Surrogate-model predictions

We ran ML-estimated HSE06 on a nearest-neighbor pair of an O vacancy and a Se atom occupying an O site in monoclinic ZrO2 [P21/c] and found that its binding energy associated with Se_O(0) + v_O(+2) → Se_O–v_O(+2) is 1.04 eV.

We ran estimated HSE06 on the B_Zn-H_i pair in InGaZnO4 [P2/m] (an ordered alloy) and found that its binding energy at E_F = the conduction band's bottom is 0.19 eV.

When a complex of As occupying one N site and interstitial Fe at nearest-neighbour separation in wurtzite GaN [P63mc] is calculated with estimated HSE06 (remark: shallow levels aren't counted), the transition level above valence band (+3/+2) is 0.18 eV.

When interstitial Cr next to interstitial vanadium (V, which isn't a vacancy) in 4H-SiC [P63mc] is calculated with ML-hybrid DFT (HSE06) (remark: shallow levels aren't counted), the (+1/+2) thermodynamic transition level above the valence band edge is 1.49 eV.

We ran estimated HSE06 on the Y_Hf-Na_i complex in monoclinic HfO2 [P21/c] (remark: shallow levels aren't counted) and found that its transition level above valence band (0/-1) is 5.65 eV.

We ran ML-predicted HSE06 on substitutional C on the As site next to H at an interstitial site in zinc-blende GaAs and found that its binding energy for all-neutral constituents is 2.71 eV.

We ran ML-estimated HSE06 on the Fe-on-Sr substitution immediately neighbouring Zr substituting for Sr in tetragonal SrTiO3 [I4/mcm] and found that its binding energy (positive if they attract) (Fe_Sr(-1) + Zr_Sr(0) → Fe_Sr–Zr_Sr(-1)) is 0.07 eV.

When the P_Si-Sc_Hf complex in HfSiO4 [I41/amd] is calculated with ML-estimated HSE06 (remark: shallow levels aren't counted), the energy of the -2/-4 transition above the valence band top is 6.79 eV.

We ran estimated HSE06 on Zn substituting for La and Hf at a site normally held by La on neighbouring sites in A-type La2O3 and found that its pair binding energy (Hf_La(0) + Zn_La(-3) → Hf_La–Zn_La(-3)) is 0.52 eV.

When B on the Sn site next to Y in place of one Sn atom in litharge-type SnO is calculated with surrogate HSE06 (remark: shallow levels aren't counted), the transition level for +1/0 relative to the VBM is 0.19 eV.

We ran surrogate HSE06 on a nearest-neighbor pair of a Fe_i interstitial and Be replacing an Al atom in sapphire (Al2O3) (remark: shallow levels aren't counted) and found that its energy of the +3/+2 transition below the conduction band bottom is 7.97 eV.

When a complex of one Fe atom in place of a host W atom and the Cl interstitial at nearest-neighbour separation in bulk 2H-WSe2 is calculated with ML-predicted HSE06 (remark: shallow levels aren't counted), the transition level above valence band (+1/-1) is 0.59 eV.

We ran estimated HSE06 on molybdenum substituting for beryllium paired with oxygen on the beryllium site in wurtzite BeO [P63mc] and found that its binding energy (positive if they attract) (Mo_Be(-1) + O_Be(-3) → Mo_Be–O_Be(-4)) is 2.54 eV.

When C replacing an Al atom next to Mo at an Al site in wurtzite AlN is calculated with ML-HSE06, the binding energy (positive if they attract) (C_Al(+1) + Mo_Al(+1) → C_Al–Mo_Al(+2)) is 0.27 eV.

When a Cr atom at an interstitial site beside Al at a Mg site in rock-salt MgO is calculated with ML-predicted HSE06 (remark: shallow levels aren't counted), the +1/0 charge-state transition energy above the VBM is 6.28 eV.

We ran ML-HSE06 on vacancy-mediated O diffusion in CdTe [F-43m] (zinc-blende, on Te's site, paired with a vacancy of Te, charge 0) and found that its migration barrier is 1.76 eV.

We ran estimated r2SCAN on interstitially diffusing In in charge state +1 in garnet Y3Al5O12 and found that its migration barrier is 0.73 eV.

We ran surrogate HSE06 on one O atom in an interstitial position and Fe on the La sublattice on neighbouring sites in rhombohedral LaAlO3 [R-3c] and found that its binding energy (positive if they attract) (Fermi level at mid-gap) is 0.68 eV.

We ran ML-r2SCAN on Mg(Ti) diffusing via V(Ti) in TiC (rock-salt) and found that its migration barrier is 4.48 eV.

We ran estimated HSE06 on one Na atom in an interstitial position with the Sr_Hf substitutional defect as its nearest neighbour in HfZrO4 [Pc] (an ordered alloy) and found that its equilibrium binding energy at mid-gap is 0.49 eV.

When a complex of a Pd_Si substitution and a Mn atom at an interstitial site in diamond cubic Si [Fd-3m] is calculated with estimated HSE06 (remark: shallow levels aren't counted), the energy of the 0/-1 transition above the valence band top is 0.99 eV.

When Na on Si's site next to interstitial C in β-Si3N4 is calculated with ML-estimated HSE06 (remark: shallow levels aren't counted), the thermodynamic charge transition level (-2/-3) from the valence band is 3.96 eV.

When a missing Ge atom paired with a Mn interstitial in rutile GeO2 is calculated with ML-HSE06, the binding energy (positive if they attract) (between neutral defects) is 7.78 eV.

We ran ML-estimated HSE06 on the La-on-B substitution directly beside substitutional La on the B site in cubic BN (remark: shallow levels aren't counted) and found that its energy of the +2/+1 transition above the valence band top is 0.58 eV.

We ran ML-estimated HSE06 on the 1NN complex of Ta occupying one Si site with a single Cl atom replacing O in orthorhombic Si2N2O (remark: shallow levels aren't counted) and found that its 0/-1 level relative to the VBM is 5.23 eV.

When the 1NN complex of the Si monovacancy with the Zn_Si substitutional defect in alpha-quartz SiO2 [P3221] is calculated with ML-predicted HSE06 (remark: shallow levels aren't counted), the CBM-referenced depth of ε(+1/0) is 7.03 eV.

We ran ML-HSE06 on a Ge atom occupying a Ce site paired with a vacancy on the Ce site in ceria (CeO2) [Fm-3m] and found that its fixed-charge binding energy (q = 0) is 0.68 eV.

When a complex of an empty In lattice site and one O atom in place of a host P atom at nearest-neighbour separation in ZB InP is calculated with surrogate HSE06, the binding energy (Fermi level at the conduction band's bottom) is 1.75 eV.

When Si substituting for Ga and the Cu_Ga substitutional defect on neighbouring sites in β-Ga2O3 [C2/m] is calculated with ML-estimated HSE06 (remark: shallow levels aren't counted), the +1/0 charge-state transition energy above the VBM is 1.39 eV.

We ran surrogate r2SCAN on Mo migration by the interstitial mechanism in In2O3 [Ia-3] (bixbyite, charge +2) and found that its migration barrier is 1.66 eV.

When a Mg atom occupying a Sn site paired with a vacancy on the Sn site in rutile SnO2 is calculated with ML-predicted HSE06, the binding energy associated with Mg_Sn(-2) + v_Sn(-1) → Mg_Sn–v_Sn(-3) is 0.13 eV.

We ran estimated HSE06 on the Fe_B-Sr_B complex in zinc-blende BAs (remark: shallow levels aren't counted) and found that its transition level above valence band (+1/0) is 0.59 eV.